Rough figures, taken from calculations and perturbed at random.

Turning to the MoN/GaN(000-1) interface (remark: this method failed its lab check), the approximate r2SCAN with HSE06 band edges Schottky barrier height for electrons amounts to 1.6 eV.
For the BiITe/In2Se3-tet vdW heterojunction (remark: this method failed a lab check: barrier for holes), the valence-band edge of In2Se3-tet above that of BiITe expected from approximate r2SCAN+rVV10 with HSE06 band edges is -0.08 eV.
Evaluating the association energy (> 0 is attractive) for neutral defects for the (Cd_In + Zn_In) complex in InP (remark: the host may rearrange around Cd_In–Zn_In(0)) with approximate DFT-HSE06 gives about 0.27 eV.
Question: For the (Cl_C + H_i) complex in 4H-SiC (P6_3mc, No. 186), what is the (2+/1+) charge transition level above the VBM in approximate DFT-r2SCAN? Answer: 1.93 eV.
For the migration barrier for 3D percolation for F migration by the interstitial mechanism in SrTiO3 (I4/mcm, tetragonal, charge +1) (remark: r2SCAN's barrier changed by +0.56 eV from the smaller supercell to the larger, so it may not be converged in the cell's size; At the highest saddle the closed shell isn't the lowest electronic state), the approximate DFT-HSE06 value is 2.68 eV.
Applied to an interfacial Al_Ge or Al_Si defect in the Si0.75Ge0.25/Si(001) heterostructure (1.69 x 10^14 cm^-2) (remark: the alloy is an ordered stand-in), approximate DFT-r2SCAN gives the interface segregation energy E_seg with respect to bulk Si as about -0.21 eV.
Note that the approximate DFT-r2SCAN Em in the (1 0 0) plane for S_i diffusion in monoclinic ZrO2 (P2_1/c, No. 14, monoclinic, q=-2) (remark: r2SCAN's barrier changed by +0.90 eV from the smaller supercell to the larger, so it may not be converged in the cell's size; The r2SCAN search in 240 sites also met a path whose top is at only about 1.1 eV) is 2.58 eV.
Here the conduction-band edge of ZnS0.6875Te0.3125 above that of AlAs for an AlAs/ZnS1−xTex (x = 0.3125) heterostructure, pseudomorphic on GaAs(110) (remark: this method failed a lab check: barrier for electrons) is given by approximate HSE06 + SOC as about -0.16 eV.
Density functional theory with approximate DFT-HSE06 puts the metastable (2−/3−) charge transition level below the CBM for the (Zn_Al + Zr_Al) complex in alpha-Al2O3 (R-3c, No. 167) (remark: Zn_Al–Zr_Al(-3) has rearranged away from the named sites; some electrons of Zn_Al–Zr_Al(-3) may be the host's own) at about 0.35 eV.
Note that the approximate r2SCAN (VASP, relaxed) E_seg (bulk → site) for S in a void on the film side of the a-Ti0.50(Si,Ge)0.50/Si0.5Ge0.5 interface (sample 3, site 3, coordinated by 3 Ti, 3 Ge and 1 Si) is about -1.6 eV.
For reference, the approximate DFT-r2SCAN upper bound on the 3D migration barrier for S migration by the vacancy mechanism in La2O3 (P-3m1, hexagonal, on O's site, paired with a vacancy of O, charge +2) is about 2.53 eV.
In this work, the valence-band edge of TiNBr above that of WSe2 for the WSe2/TiNBr vdW heterojunction (remark: unreliable, as it has next to no gap; this method failed a lab check: barrier for holes) at the approximate r2SCAN+rVV10 with HSE06 band edges level is about -2.01 eV.
Entry for the (S_O + V_O) complex in ZnO: approximate DFT-HSE06 association energy (> 0 is attractive) for neutral defects = -0.06 eV.
For an AlAs1−xPx (x = 0.875)/GaP heterostructure, pseudomorphic on GaP(001), the valence-band edge of AlAs0.125P0.875 above that of GaP expected from approximate HSE06 + SOC is -0.34 eV.
In the case of vacancy-assisted diffusion of substitutional Ge on Ga sites in GaN (q=-2), the Em in the (0 0 1) plane from approximate DFT-HSE06 is 2.63 eV.
Method: approximate r2SCAN (Ansatz, unrelaxed); property: E_seg (bulk → site); structure: P for Si in plane 1 (site 1, with 4 Si as neighbours) at a contact of amorphous Ti0.33Si0.67 on Si, sample 3; value: about -0.2 eV.
With exchange and correlation described by approximate HSE06 + SOC, the conduction-band edge of Al0.25Ga0.75As0.875P0.125 above that of AlAs for an AlAs/Al0.25Ga0.75As0.875P0.125 heterostructure, pseudomorphic on GaAs(001) is 0.2 eV.
Result for an AlxGa1−xN (x = 0.75)/InxAl1−xN (x = 0.125) heterostructure, pseudomorphic on AlN(10−10), approximate HSE06 + SOC level, conduction-band edge of In0.125Al0.875N above that of Al0.75Ga0.25N: -0.28 eV.
